Surrogate-model predictions

Crystal & Functional & Remark & Work of separation [J/m^2] \\
\hline
Pm$\bar{3}$m YMg(110) grown on Pm$\bar{3}$m HfIr$_{3}$(110) & ML-r2SCAN+rVV10 & - & 4.7 \\
Fd$\bar{3}$m ZrW$_{2}$(100) grown on P6$_{3}$mc PbI$_{2}$(0001) & ML-r2SCAN+rVV10 & this method failed a lab check: work of separation & 1.2 \\